Estimates for ideal, clean interfaces

We ran ML-predicted r2SCAN+rVV10 on the TaSe3(001)/Pt2Ge(10-10) interface and found that its interfacial work of separation is 1.19 J m-2.
We ran ML-predicted r2SCAN+rVV10 on the Pt-terminated PtCoO2(0001) (delafossite type)–Li(110) interface (remark: this method has passed no lab check, and failed one on pairs that react) and found that its interfacial work of separation is 3.75 J m-2.
We ran ML-predicted r2SCAN+rVV10 on the Ti6Ge5(010)/NbGa3(112) interface and found that its interfacial work of separation is 2.77 J m-2.
When F-43m BeSe(110) on Fm-3m Li2Te(110) is calculated with ML-predicted r2SCAN+rVV10, the interfacial work of separation is 0.32 J m-2.
We ran ML-predicted r2SCAN+rVV10 on the Nb2B3(010)/MgV2O6(001) interface (remark: this method failed a lab check: work of separation) and found that its interfacial work of separation is 2.6 J m-2.
When Fd-3m ZrW2(100) on Fm-3m ThN(100) is calculated with ML-predicted r2SCAN+rVV10, the interfacial work of separation is 3.11 J m-2.
When the HfMo2(100)/Ti3Ge(110) interface is calculated with ML-predicted r2SCAN+rVV10, the interfacial work of separation is 4.05 J m-2.
When the hexagonal MoTe2(0001)/ScNiSb(110) interface is calculated with ML-predicted r2SCAN+rVV10, the interfacial work of separation is 0.69 J m-2.
When the BaPd(111)/ScAs(100) interface is calculated with ML-predicted r2SCAN+rVV10, the interfacial work of separation is 1.08 J m-2.
We ran ML-predicted r2SCAN+rVV10 on the N-terminated Ta2N(11−21) (ε-Fe2N type)–Re(0001) interface (remark: this method has passed no lab check, and failed one on pairs that react) and found that its interfacial work of separation is 3.58 J m-2.
We ran ML-predicted r2SCAN+rVV10 on the Al(110)/CuAl2(110) interface and found that its interfacial work of separation is 1.86 J m-2.
We ran ML-predicted r2SCAN+rVV10 on the Ta3B2(100)/ZrSe3(001) interface (remark: this method failed a lab check: work of separation) and found that its interfacial work of separation is 2.16 J m-2.
When the HfW2(100)/RhSi(100) interface is calculated with ML-predicted r2SCAN+rVV10, the interfacial work of separation is 4.28 J m-2.
We ran ML-predicted r2SCAN+rVV10 on I41/amd ScVO4(100) on Fm-3m SnTe(110) and found that its interfacial work of separation is 0.53 J m-2.
We ran ML-predicted r2SCAN+rVV10 on the Na2O(111)/SrMg2As2(0001) interface and found that its interfacial work of separation is 0.75 J m-2.
We ran ML-predicted r2SCAN+rVV10 on Fm-3m CdF2(111) on I41/amd ZrSiO4(100) and found that its interfacial work of separation is 1.35 J m-2.
We ran ML-predicted r2SCAN+rVV10 on the PdAs2(110)/Ni3Se2(01-12) interface and found that its interfacial work of separation is 1.43 J m-2.
When Im-3m V(110) on R-3m B(10-11) is calculated with ML-predicted r2SCAN+rVV10 (remark: this method failed a lab check: work of separation), the interfacial work of separation is 5.19 J m-2.
We ran ML-predicted r2SCAN+rVV10 on the CaI2(0001)/Cs2TeBr6(111) interface and found that its interfacial work of separation is 0.17 J m-2.
We ran ML-predicted r2SCAN+rVV10 on the Y2Ti2O7(100)/ZnAl2S4(100) interface and found that its interfacial work of separation is 1.49 J m-2.
When P213 CoSi(110) on R-3m RbHoO2(10-14) is calculated with ML-predicted r2SCAN+rVV10 (remark: this method failed a lab check: work of separation), the interfacial work of separation is 0.98 J m-2.
When the Bi2Al4O9(010)/KH(110) interface is calculated with ML-predicted r2SCAN+rVV10, the interfacial work of separation is 0.64 J m-2.
When the Cu2GeTe3(121)/ThTe(111) interface is calculated with ML-predicted r2SCAN+rVV10, the interfacial work of separation is 2.74 J m-2.
When the Y4C5(100)/Bi2O2S(110) interface is calculated with ML-predicted r2SCAN+rVV10 (remark: this method failed a lab check: work of separation), the interfacial work of separation is 1.71 J m-2.